Estimated by a model fitted to DFT

cubic ZnSe2(100) covered by rock-salt NdS(100)
functional: ML-r2SCAN+rVV10
remark: this method failed a lab check: work of separation
work of separation: 1.3 J/m²

hexagonal TaB2(0001) covered by orthorhombic Pd7Se4(110)
functional: ML-r2SCAN+rVV10
work of separation: 3.9 J/m²

P6/mmm AlB2(10-12) on P41212 Ti5Si4(001)
functional: ML-r2SCAN+rVV10
work of separation: 3.3 J/m²

tetragonal CuAl2(101) covered by tetragonal MoO2(100)
functional: ML-r2SCAN+rVV10
work of separation: 2 J/m²

P63/mmc BaAgSb(11-20) on P-3m1 CaMg2Bi2(0001)
functional: ML-r2SCAN+rVV10
work of separation: 0.9 J/m²

cubic GaSb(100) covered by cubic Ti2C(100)
functional: ML-r2SCAN+rVV10
remark: this method failed a lab check: work of separation
work of separation: 2.1 J/m²

rhombohedral KPrS2(0001) covered by monoclinic LuNbO4(22-1)
functional: ML-r2SCAN+rVV10
work of separation: 0.4 J/m²

hexagonal PtSn(10-10) covered by cubic ScS(100)
functional: ML-r2SCAN+rVV10
work of separation: 1.1 J/m²

D022 NbGa3(101) covered by cubic ZrIr3(111)
functional: ML-r2SCAN+rVV10
work of separation: 4.2 J/m²

fcc Rh(111) covered by cubic ScPt(110)
functional: ML-r2SCAN+rVV10
work of separation: 4.3 J/m²

hexagonal AuSn(10-11) covered by ε-Cu15Si4(100)
functional: ML-r2SCAN+rVV10
work of separation: 2 J/m²

tetragonal BaWO4(101) covered by 1T-PdTe2(0001)
functional: ML-r2SCAN+rVV10
remark: this method failed a lab check: work of separation
work of separation: 0.3 J/m²

Pnma Sr3SiO(010) on P4/mbm RbAlF4(111)
functional: ML-r2SCAN+rVV10
work of separation: 0.7 J/m²

tetragonal Pd4Se(100) covered by orthorhombic Ir2Si(010)
functional: ML-r2SCAN+rVV10
work of separation: 3.8 J/m²

film of Be(0001) on rutile-type SiO2(100)
functional: ML-r2SCAN+rVV10
remark: this method failed a lab check: a work of adhesion's change between two substrates
work of separation: 0.2 J/m²

InSe(0001) [P6_3/mmc] covered by cubic CdS(110)
functional: ML-r2SCAN+rVV10
work of separation: 0.2 J/m²

I4/mcm SrS2(001) on Pnnm OsP2(101)
functional: ML-r2SCAN+rVV10
work of separation: 2.3 J/m²

orthorhombic ZrTe5(010) covered by 1T'-MoTe2(001)
functional: ML-r2SCAN+rVV10
work of separation: 0.2 J/m²

orthorhombic IrSi(101) covered by tetragonal Mo3B2(110)
functional: ML-r2SCAN+rVV10
work of separation: 4.8 J/m²

P-3m1 Ti2O(01-11) on Pnma Co2Si(101)
functional: ML-r2SCAN+rVV10
work of separation: 4.4 J/m²

cubic ZnSe(100) covered by cubic RbF(100)
functional: ML-r2SCAN+rVV10
work of separation: 0.6 J/m²

orthorhombic FeP2(010) covered by orthorhombic AlGaN2(100) [wurtzite (11-20)]
functional: ML-r2SCAN+rVV10
work of separation: 2.2 J/m²

film of Li(110) on MgCO3(10−14)
functional: ML-r2SCAN+rVV10
remark: this method failed a lab check: a work of adhesion's change between two substrates
work of separation: 0.7 J/m²

film of Al(111) on Mo-terminated Mo2B(001)
functional: ML-r2SCAN+rVV10
remark: this method has passed no lab check, and failed one on pairs that react
work of separation: 4.2 J/m²

Pnnm Ti2Se(010) on P6/mmm YSi2(11-20)
functional: ML-r2SCAN+rVV10
work of separation: 2.3 J/m²

Fm-3m Pt(100) on Pbca PdSe2(001)
functional: ML-r2SCAN+rVV10
remark: this method failed a lab check: work of separation
work of separation: 1.8 J/m²

cubic CdS(111)A covered by hexagonal ScTe(10-10)
functional: ML-r2SCAN+rVV10
remark: this method failed a lab check: work of separation
work of separation: 0.7 J/m²

cubic RbCl(100) covered by fcc Cu(110)
functional: ML-r2SCAN+rVV10
remark: this method failed a lab check: work of separation
work of separation: 0.4 J/m²

CsCl-type TbZn(100) covered by L10 MnPt(001)
functional: ML-r2SCAN+rVV10
work of separation: 3.1 J/m²

Pnma FeB(110) on F-43m InP(100)
functional: ML-r2SCAN+rVV10
remark: this method failed a lab check: work of separation
work of separation: 1.8 J/m²

PbFCl-type CaHBr(001) covered by tetragonal CuAu(001)
functional: ML-r2SCAN+rVV10
remark: this method failed a lab check: work of separation
work of separation: 0.4 J/m²

cubic YB12(110) covered by tetragonal Sn(101)
functional: ML-r2SCAN+rVV10
work of separation: 1.9 J/m²